LaScSe3 (Pnma) by ML-HSE → estimated bandgap energy 1.46 eV